compound; space group; case; method; remark; result
a-Si22.4La5B3.9Y4.3O64.5; -; -; ML-r2SCAN with HSE06's shift; "a learned potential made the glass; this method failed a lab check"; predicted optical band gap (Tauc) 6.6 eV
Mg6VO8; P43; -; ML-r2SCAN+U; -; ΔH_f -2.9 eV per atom
Bi3SiS2; Immm; -; ML-r2SCAN; -; bulk resistivity at room temperature 43 μΩ·cm
CsVF3; R-3m; -; ML-HSE06; -; clamped-ion dielectric permittivity ε(∞) 2.4
lead(110)/single-layer arsenene contact; -; -; ML-r2SCAN+rVV10; -; unrelaxed W_sep 0.4 J m-2
Ba2PtSb3; Fmmm; -; ML-PBEsol + SOC; -; bulk resistivity at room temperature 94 μΩ·cm
Ca4InPd30Au6; I4mm; (001)-oriented surface; ML-r2SCAN; -; surface energy per unit area 1.3 J m-2
amorphous Al96Ti4 oxide; -; -; an ML model of a learned potential; -; mass density ρ_m 3.0 g/cm³
junction between InAs0.6875P0.3125 and Al0.8125Ga0.1875As0.4375Sb0.5625, pseudomorphic on InAs(001); -; -; ML-HSE06 + SOC; this method failed a lab check; conduction-band edge of Al0.8125Ga0.1875As0.4375Sb0.5625 above that of InAs0.6875P0.3125 1.0 eV
ScSn2; Fddd; (100) surface; ML-r2SCAN+rVV10; -; vacuum work function 4.1 eV
BiB4O6(OH)3; P-1; -; ML-r2SCAN+rVV10; -; shear modulus G 26 GPa
a-Al0.8Si0.2N1.07/single-layer tungsten disulfide interface; -; -; ML-r2SCAN with hybrid band edges; "a learned potential made the glass; this method failed a lab check"; conduction band offset (Al0.8Si0.2N1.07 relative to WS2) 1.2 eV